Surrogate-model predictions

With surrogate HSE06, we obtain for migration of the Au interstitial in fluorite-type CaF$_{2}$ (space group Fm-3m, cubic) (q=+1) a migration barrier of 1.27 eV.
With ML-estimated HSE06, we obtain for migration of the Lu interstitial in wurtzite AlN (space group P6$_{3}$mc, hexagonal) (q=+3) a migration barrier of 1.55 eV.
Calculations on Na on Zn's site next to P on Zn's site in wurtzite ZnO (space group P63mc) with surrogate HSE06 (remark: shallow levels aren't counted) yield a transition level above valence band (+2/0) of 2.17 eV.
With estimated r2SCAN, we obtain for the Sn–vacancy pair moving on the C sublattice in 4H-SiC (space group P6$_{3}$mc, hexagonal) (q=-2) a migration barrier of 5.13 eV.
Calculations on an interstitial Li atom paired with substitutional Br on the O site in rutile GeO$_{2}$ with ML-predicted HSE06 yield a binding energy (positive if they attract) (Fermi level at mid-gap) of -0.21 eV.
With ML-predicted HSE06, we obtain for substitutional Ga on the Si site paired with substitutional Cu on the Si site in alpha-quartz SiO$_{2}$ a binding energy (positive if they attract) (Cu_Si(-1) + Ga_Si(-1) → Cu_Si–Ga_Si(-2)) of -0.19 eV.
Calculations on substitutional Si on the N site paired with substitutional Be on the Ga site in wurtzite GaN with ML-HSE06 (remark: shallow levels aren't counted) yield a transition level above valence band (+2/0) of 1.09 eV.
Calculations on the Sn vacancy paired with substitutional Zr on the Sn site in cassiterite (SnO$_{2}$) with ML-HSE06 yield a binding energy (positive if they attract) (Zr_Sn(0) + v_Sn(-4) → Zr_Sn–v_Sn(-4)) of 0.97 eV.
Calculations on Cu on Si's site next to interstitial Cu in Si2N2O (space group Cmc21) with ML-predicted HSE06 yield a binding energy (positive if they attract) (Cu_Si(-3) + Cu_i(+1) → Cu_Si–Cu_i(-2)) of 3.21 eV.
Calculations on migration of the Bi interstitial in monoclinic HfO$_{2}$ (space group P2$_{1}$/c, monoclinic) (q=+5) with surrogate r2SCAN yield a migration barrier of 2.51 eV.
With estimated HSE06, we obtain for migration of the Al interstitial in tetragonal SrTiO$_{3}$ (space group I4/mcm, tetragonal) (q=+3) a migration barrier of 0.86 eV.
With ML-estimated HSE06, we obtain for an interstitial O atom paired with an interstitial Li atom in β-Si$_{3}$N$_{4}$ (remark: shallow levels aren't counted) a transition level above valence band (+1/-1) of 1.67 eV.
With ML-predicted HSE06, we obtain for interstitial Cl next to interstitial K in CuAu-I ordered InGaAs2 (space group P-4m2) (an ordered alloy) a binding energy (positive if they attract) (Cl_i(+1) + K_i(+1) → Cl_i–K_i(+2)) of -0.03 eV.
Calculations on an interstitial F atom paired with substitutional B on the Ga site in zinc blende GaAs with ML-predicted HSE06 yield a binding energy (positive if they attract) (Fermi level at the conduction band's bottom) of 0.08 eV.
Calculations on migration of the Si interstitial in monoclinic ZrO$_{2}$ (space group P2$_{1}$/c, monoclinic) (q=0) with surrogate HSE06 yield a migration barrier of 2.24 eV.
With estimated HSE06, we obtain for a Si self-interstitial paired with an interstitial Cr atom in diamond cubic Si (space group Fd-3m, cubic) a binding energy (positive if they attract) (Fermi level at the conduction band's bottom) of 2.23 eV.
Calculations on substitutional N on the O site paired with substitutional As on the O site in bixbyite In$_{2}$O$_{3}$ with ML-predicted HSE06 yield a binding energy (positive if they attract) (As_O(+1) + N_O(+1) → As_O–N_O(+2)) of 2.61 eV.
With estimated HSE06, we obtain for substitutional Nb on the La site paired with substitutional Cd on the La site in rhombohedral perovskite LaAlO$_{3}$ (remark: shallow levels aren't counted) a transition level above valence band (+2/+1) of 0.33 eV.
With ML-estimated HSE06, we obtain for an interstitial Fe atom paired with an interstitial Co atom in 2H-MoS$_{2}$ (space group P6$_{3}$/mmc, hexagonal) a binding energy (positive if they attract) (between neutral defects) of 0.29 eV.
Calculations on C on O's site next to interstitial O in beta-Ga2O3 (space group C2/m) with ML-predicted HSE06 yield a binding energy (positive if they attract) (Fermi level at the host's own trapped hole's level) of 1.03 eV.
With estimated r2SCAN, we obtain for migration of the Au interstitial in bixbyite Y$_{2}$O$_{3}$ (space group Ia-3, cubic) (q=+3) a migration barrier of 1.41 eV.
Calculations on the Mn–vacancy pair moving on the Al sublattice in corundum Al$_{2}$O$_{3}$ (space group R-3c, rhombohedral) (q=-2) with ML-estimated HSE06 yield a migration barrier of 2.62 eV.
With surrogate HSE06, we obtain for substitutional Mn on the Ti site paired with substitutional B on the Ti site in rutile TiO$_{2}$ (space group P4$_{2}$/mnm, tetragonal) a binding energy (positive if they attract) (between neutral defects) of 0.62 eV.
With ML-estimated HSE06, we obtain for substitutional Mg on the Hf site paired with substitutional Lu on the Si site in hafnon (HfSiO$_{4}$) (remark: shallow levels aren't counted) a transition level below conduction band (-2/-3) of 4.84 eV.